Machine-learning estimates, not calculations

Compound & Space group & System & Theory & Remark & Result \\
\hline
Ga1 In1 O4 Zn1 & P2/m, #10 & Sr replacing Zn paired with Al replacing Ga, atomically ordered alloy & ML-HSE06 hybrid DFT & - & binding energy E$_{b}$ for Al$_\text{Ga}^{0}$ + Sr$_\text{Zn}^{+}$ -> (Al$_\text{Ga}$–Sr$_\text{Zn}$)$^{+}$ (isolated defects minus complex) 0.06 eV \\
rutile TiO$_{2}$ & P4$_{2}$/mnm, #136 & Co at an interstitial site paired with Ca replacing Ti & ML-estimated HSE06 hybrid DFT & shallow levels aren't counted & acceptor ionization energy (0/−) 2.41 eV \\
Si & Fd-3m & Cu migration by the vacancy mechanism, diamond-cubic, on Si's site, paired with a vacancy of Si, charge 0 & ML-predicted HSE06 hybrid DFT & - & migration barrier 1.15 eV \\
monoclinic ZrO$_{2}$ & - & Zr vacancy defect paired with Mg replacing Zr & ML-HSE06 hybrid DFT & shallow levels aren't counted & transition level (4−/6−) above E$_{v}$ 2.62 eV \\
c-BN & - & Sr replacing B paired with C replacing N & ML-HSE06 hybrid DFT & - & binding energy E$_{b}$ for C$_\text{N}^{0}$ + Sr$_\text{B}^{+}$ -> (C$_\text{N}$–Sr$_\text{B}$)$^{+}$ (isolated defects minus complex) 1.74 eV \\
zinc-blende SiGe & - & Ge vacancy defect paired with Bi replacing Ge, atomically ordered alloy & ML-HSE06 hybrid DFT & - & binding energy E$_{b}$ for Fermi level in the middle of the gap (isolated defects minus complex) 0.95 eV \\
Hf1 O2 & Pca2$_{1}$, #29 & Si replacing Hf paired with Lu replacing Hf & ML-predicted HSE06 hybrid DFT & shallow levels aren't counted & donor level (+/0) above E$_{v}$ 0.62 eV \\
θ-Al$_{2}$O$_{3}$ & C2/m, #12 & H at an interstitial site paired with Nb replacing Al & ML-predicted HSE06 hybrid DFT & - & binding energy E$_{b}$ for neutral defects (isolated defects minus complex) 2.83 eV \\
O1 Zn1 & - & Cl at an interstitial site paired with Cu replacing Zn & ML-predicted HSE06 hybrid DFT & shallow levels aren't counted & donor ionization energy (+/0) 0.69 eV \\
β-Ga$_{2}$O$_{3}$ & C2/m, #12 & Vac$_\text{O}$-mediated As$_\text{O}$ diffusion, singly positive & estimated r2SCAN meta-GGA & - & migration barrier 2.73 eV \\
fluorite-type NiSi$_{2}$ & Fm$\bar{3}$m, #225 & Vac$_\text{Si}$-mediated F$_\text{Si}$ diffusion & estimated r2SCAN meta-GGA & - & migration barrier 1.59 eV \\
4H-SiC & - & antisite Si on the C sublattice paired with Ge replacing C & estimated HSE06 hybrid DFT & shallow levels aren't counted & double donor level (2+/+) above E$_{v}$ 0.65 eV \\